{"formula": "amorphous Nb0.7Mg0.3O2.05 on 4H-SiC", "xc": "ML-r²SCAN with hybrid band edges", "remark": "a learned potential made the glass; this method failed a lab check", "ΔEc (Nb0.7Mg0.3O2.05 minus 4H-SiC) [eV]": -0.12}
{"formula": "a-Al0.6Zr0.4O1.03N0.44 gate dielectric on GaP", "xc": "ML-r²SCAN with hybrid band edges", "remark": "a learned potential made the glass; this method failed a lab check", "ΔEc (Al0.6Zr0.4O1.03N0.44 minus GaP) [eV]": 0.93}